formula; symmetry; case; method; remark; valence band maximum below the vacuum level [eV]
monoclinic RbNdW₂O₈; C2/m, #12; (010) surface, from the bulk band edges; ML-r2SCAN; 4f levels left out; 5.35
tetragonal Ba₃Ti₂O₇; I4/mmm, #139; (101) surface, from the bulk band edges; ML-r2SCAN; -; 4.23
triclinic C₁₀H₉BrO₅; P1̄, #2; (11̄1) surface, from the bulk band edges; ML-r2SCAN; -; 5.94
monoclinic Sr₂TaNiS₅; P2₁, #4; (001) surface, from the bulk band edges; ML-r2SCAN; -; 4.57
orthorhombic stannous oxide; Cmc2₁, #36; (010) surface, from the bulk band edges; ML-r2SCAN+rVV10; -; 5.12
monoclinic Ag₃SbSe₂S₂; C2, #5; (100) surface, from the bulk band edges; ML-HSE06; -; 5.94
monoclinic C₈H₆Br₂I₂CuN₄; P2₁/c, #14; (100) surface, from the bulk band edges; ML-HSE06; -; 6.44
Pb2Mn3O8; C2/m; (001) surface, from the bulk band edges; ML-r2SCAN+rVV10; -; 4.58
zinc silicate-II; -; (110) surface, from the bulk band edges; ML-r2SCAN; -; 8.62
orthorhombic copper barium tin sulfide; I222, #23; (103) surface, from the bulk band edges; ML-r2SCAN; -; 4.87
monoclinic AgZnInS₃; Cm, #8; (010) surface, from the bulk band edges; ML-HSE06; -; 6.08
monoclinic MgSrCa₂Se₄; P2/m, #10; (311̄) surface, from the bulk band edges; ML-r2SCAN+rVV10; -; 4.84
triclinic C₂₆H₃₄O₈; P1, #1; (111̄) surface, from the bulk band edges; ML-r2SCAN; -; 5.67
Ho2OTe2; Pnma; (001) surface, from the bulk band edges; ML-r2SCAN+rVV10; 4f levels left out; 5.54
orthorhombic LaAuTe₂; Pbcm, #57; (110) surface, from the bulk band edges; ML-r2SCAN+rVV10; -; 5.00
monoclinic Sr₂BN₂Cl; P2₁/m, #11; (210) surface, from the bulk band edges; ML-r2SCAN; -; 4.04
Cs3RbPaSiTe3Se3; P-1; (010) surface, from the bulk band edges; ML-r2SCAN; -; 2.94
monoclinic Zr(AsO₄)F; C2/m, #12; (001) surface, from the bulk band edges; ML-r2SCAN; -; 9.87
tetragonal WCr₂O₆; P4₂/mnm, #136; (110) surface, from the bulk band edges; ML-r2SCAN+U; -; 7.17
orthorhombic CaY₂BeO₅; Pnma, #62; (101) surface, from the bulk band edges; ML-HSE06; -; 6.21
Cd2HoInSe5; Cmc21; (010) surface, from the bulk band edges; ML-HSE06; 4f levels left out; 6.48
hexagonal SiGe₂BN₅; P6₃/mmc, #194; (101̄1) surface, from the bulk band edges; ML-r2SCAN; -; 6.17
orthorhombic LiBiO₂; Iba2, #45; (110) surface, from the bulk band edges; ML-r2SCAN; -; 5.10
monoclinic C₁₃H₁₂O₂S₂; P2₁, #4; (102̄) surface, from the bulk band edges; ML-HSE06; -; 5.67